Estimated by a model fitted to DFT

ML-predicted r2SCAN+rVV10 run on perovskite SrBiO3(10-1)/tetragonal AlInAs2(112) [zincblende (110)] finished: work of separation = 2 J m⁻²